Estimated by a model fitted to DFT

Compound & Method & Remark & Result \\
\hline
film of PtSi(101) (Pnma) on Cu$_{2}$SiSe$_{3}$(010) (Cc) & estimated r2SCAN+rVV10 & this method failed a lab check: work of separation & work per unit area to separate the interface into two free surfaces 1.4 J/m² \\
film of Pa(110) (I4/mmm) on OsAl$_{2}$(001) (I4/mmm) & estimated r2SCAN+rVV10 & this method failed a lab check: work of separation & work per unit area to separate the interface into two free surfaces 3.2 J/m² \\
film of Ir$_{3}$Si$_{4}$(100) (Pnma) on ZrSi$_{2}$(001) (Cmcm) & estimated r2SCAN+rVV10 & - & work per unit area to separate the interface into two free surfaces 2.8 J/m² \\
film of PdTe(10$\bar{1}$0) (P6$_{3}$/mmc) on PtSb(10$\bar{1}$0) (P6$_{3}$/mmc) & estimated r2SCAN+rVV10 & - & work per unit area to separate the interface into two free surfaces 1.5 J/m² \\
film of Ti$_{4}$O$_{5}$(100) (I4/m) on CaMg$_{2}$As$_{2}$(10$\bar{1}$1) (P$\bar{3}$m1) & estimated r2SCAN+rVV10 & this method failed a lab check: work of separation & work per unit area to separate the interface into two free surfaces 1.1 J/m² \\
film of Y$_{2}$BiO$_{2}$(001) (I4/mmm) on ZnAl$_{2}$O$_{4}$(100) (Fd$\bar{3}$m) & estimated r2SCAN+rVV10 & this method failed a lab check: work of separation & work per unit area to separate the interface into two free surfaces 3 J/m² \\
film of RhSi(100) (P2$_{1}$3) on AlTaO$_{4}$(010) (Pbcn) & estimated r2SCAN+rVV10 & this method failed a lab check: work of separation & work per unit area to separate the interface into two free surfaces 1.5 J/m² \\
film of LaMg$_{3}$(100) (Fm$\bar{3}$m) on ZnGa$_{2}$Se$_{4}$(100) (I$\bar{4}$) & estimated r2SCAN+rVV10 & this method failed a lab check: work of separation & work per unit area to separate the interface into two free surfaces 1.7 J/m² \\
film of Fe$_{3}$Al(100) (Fm$\bar{3}$m) on ScRh$_{3}$(111) (Pm$\bar{3}$m) & estimated r2SCAN+rVV10 & - & work per unit area to separate the interface into two free surfaces 4.2 J/m² \\
Zn(0001) on In2O3(11−20) (corundum structure) & estimated r2SCAN+rVV10 & this method failed a lab check: a work of adhesion's change between two substrates & reversible work per unit area to separate the interface into two free surfaces 0.9 J/m² \\
film of Cu$_{3}$Au(100) (Pm$\bar{3}$m) on TaSb$_{2}$(10$\bar{1}$) (C2/m) & estimated r2SCAN+rVV10 & - & work per unit area to separate the interface into two free surfaces 2 J/m² \\
film of TmMg(110) (Pm$\bar{3}$m) on Ba$_{3}$SnO(110) (Pm$\bar{3}$m) & estimated r2SCAN+rVV10 & - & work per unit area to separate the interface into two free surfaces 1 J/m² \\
film of TmIn$_{3}$(100) (Pm$\bar{3}$m) on Si(111) (Fd$\bar{3}$m) & estimated r2SCAN+rVV10 & this method failed a lab check: work of separation & work per unit area to separate the interface into two free surfaces 2.3 J/m² \\
film of Sr(10$\bar{1}$1) (P6$_{3}$/mmc) on TiB$_{2}$(0001) (P6/mmm) & estimated r2SCAN+rVV10 & - & work per unit area to separate the interface into two free surfaces 2.8 J/m² \\
film of PtSi(011) (Pnma) on PdSi(011) (Pnma) & estimated r2SCAN+rVV10 & - & work per unit area to separate the interface into two free surfaces 2.9 J/m² \\
film of CaTe(100) (Fm$\bar{3}$m) on PbSe(111) (Fm$\bar{3}$m) & estimated r2SCAN+rVV10 & - & work per unit area to separate the interface into two free surfaces 0.3 J/m² \\
film of NbP(101) (I4$_{1}$md) on Ba$_{5}$Ta$_{4}$O$_{15}$(0001) (P$\bar{3}$m1) & estimated r2SCAN+rVV10 & this method failed a lab check: work of separation & work per unit area to separate the interface into two free surfaces 0.4 J/m² \\
film of TiN(100) (Fm$\bar{3}$m) on SrS$_{2}$(112) (I4/mcm) & estimated r2SCAN+rVV10 & this method failed a lab check: work of separation & work per unit area to separate the interface into two free surfaces 1 J/m² \\
film of CaMoO$_{4}$(101) (I4$_{1}$/a) on AgAlS$_{2}$(110) (I$\bar{4}$2d) & estimated r2SCAN+rVV10 & - & work per unit area to separate the interface into two free surfaces 0.5 J/m² \\
film of BaMgF$_{4}$(010) (Cmc2$_{1}$) on SrCuAs(10$\bar{1}$0) (P6$_{3}$/mmc) & estimated r2SCAN+rVV10 & - & work per unit area to separate the interface into two free surfaces 0.4 J/m² \\
film of CuAl$_{2}$(101) (I4/mcm) on Li(110) (Im$\bar{3}$m) & estimated r2SCAN+rVV10 & - & work per unit area to separate the interface into two free surfaces 1.8 J/m² \\
film of Ir$_{2}$P(100) (Fm$\bar{3}$m) on MoO$_{2}$(010) (P2$_{1}$/c) & estimated r2SCAN+rVV10 & - & work per unit area to separate the interface into two free surfaces 2.4 J/m² \\
film of NdSe(100) (Fm$\bar{3}$m) on Ni$_{2}$Ge(100) (Pnma) & estimated r2SCAN+rVV10 & - & work per unit area to separate the interface into two free surfaces 2 J/m² \\
film of Ti$_{5}$Al$_{2}$C$_{3}$(0001) (R$\bar{3}$m) on TiO$_{2}$(112) (I4$_{1}$/amd) & estimated r2SCAN+rVV10 & this method failed a lab check: work of separation & work per unit area to separate the interface into two free surfaces 2.9 J/m² \\
K-terminated KMgF$_{3}$(001) with a Rh(001) overlayer & estimated r2SCAN+rVV10 & this method failed a lab check: a work of adhesion's change between two substrates & reversible work per unit area to separate the interface into two free surfaces 0.4 J/m² \\
film of TiSi$_{2}$(010) (Cmcm) on NbGa$_{3}$(112) (I4/mmm) & estimated r2SCAN+rVV10 & - & work per unit area to separate the interface into two free surfaces 3 J/m² \\
film of TaN(10$\bar{1}$0) (P$\bar{6}$m2) on RuAl(111) (Pm$\bar{3}$m) & estimated r2SCAN+rVV10 & - & work per unit area to separate the interface into two free surfaces 3.1 J/m² \\
film of ScRh$_{3}$(110) (Pm$\bar{3}$m) on ScB$_{2}$(10$\bar{1}$1) (P6/mmm) & estimated r2SCAN+rVV10 & - & work per unit area to separate the interface into two free surfaces 4.1 J/m² \\
film of TiAlN$_{2}$(001) (P4/mmm) [rock salt (100)] on AgInTe$_{2}$(001) (I$\bar{4}$2d) & estimated r2SCAN+rVV10 & this method failed a lab check: work of separation & work per unit area to separate the interface into two free surfaces 1.3 J/m² \\
film of TmMg(100) (Pm$\bar{3}$m) on Pb$_{2}$OClF(010) (Cmme) & estimated r2SCAN+rVV10 & this method failed a lab check: work of separation & work per unit area to separate the interface into two free surfaces 1.7 J/m² \\
film of InAs(110) (F$\bar{4}$3m) on KTbS$_{2}$(10$\bar{1}$4) (R$\bar{3}$m) & estimated r2SCAN+rVV10 & - & work per unit area to separate the interface into two free surfaces 0.4 J/m² \\
film of BaO(100) (Fm$\bar{3}$m) on ZrOS(100) (P2$_{1}$3) & estimated r2SCAN+rVV10 & - & work per unit area to separate the interface into two free surfaces 2.1 J/m² \\